Surrogate-model predictions for materials that may not exist

MgAu4Zn2In (space group R-3m) by ML-r2SCAN meta-GGA -> L* 91.8
BaY4Au5 (space group P4/mmm) by ML-r2SCAN meta-GGA -> L* 69.9
ScHf3Ni12 (space group No. 123) by ML-r2SCAN meta-GGA -> L* 83.4
Ca8NiGa2 (space group No. 12) by ML-r2SCAN meta-GGA -> L* 79.0